{"formula": "Cu (111)–monolayer GaS interface", "xc": "ML-r²SCAN+rVV10 with HSE06 band edges", "remark": "this method failed a lab check", "electron barrier height [eV]": 0.6}
{"formula": "Ca9As2Se6", "sg": "Cmcm", "xc": "ML-r2SCAN meta-GGA", "conduction-band effective mass [m_e]": 0.5}
{"formula": "crystalline PbRu on Al2O3, with 2 interfacial O atoms per nm²", "xc": "ML-r2SCAN meta-GGA", "remark": "a learned potential made the glass; this method failed a lab check", "effective workfunction Φ_eff [eV]": 4.7}
{"formula": "amorphous Si51Mg25Ti24 oxide", "xc": "an ML model of a learned potential", "ρ [g cm⁻³]": 2.8}
{"formula": "As1 Cs1 S3", "sg": "P2_1", "xc": "ML-G0W0 with spin-orbit coupling", "predicted band gap E_g [eV]": 3.4}
{"formula": "Co1 Cu1 Ga1 Ti1", "sg": "F-43m", "xc": "ML-r2SCAN meta-GGA", "ω_p [eV]": 2.8}
{"formula": "amorphous As57H26N10Ta7 at 2.290 g/cm³", "xc": "ML-r²SCAN+rVV10", "remark": "a learned potential made the glass", "Young's modulus E [GPa]": 64}
{"formula": "ScTaO4", "sg": "I41md", "xc": "ML-r2SCAN meta-GGA", "static dielectric constant": 47}